Calculated results with some random noise added

Crystal & Case & Functional & Remark & Result \\
\hline
baddeleyite-type HfO2 & Y on Hf's site next to interstitial Cu & approximate HSE06 & - & pair binding energy for a Fermi level at the conduction band's bottom 0.04 eV \\
corundum (Al2O3) & C in place of one O atom paired with a vacancy on the O site & approximate HSE06 & the host may rearrange around C_O–v_O(+8); C_O–v_O(+8) may not be converged; C_O(+6) may not be converged & binding energy of the pair in charge state +8 -3.25 eV \\
4H-SiC & B_C substitutional defect and the S_C substitutional defect side by side & approximate HSE06 & - & reaction energy gain for B_C(-1) + S_C(+1) → B_C–S_C(0) 0.71 eV \\
wurtzite GaN & Mn_Ga-Sc_Ga complex & approximate HSE06 & - & binding energy (positive if they attract) (between neutral defects) 0.29 eV \\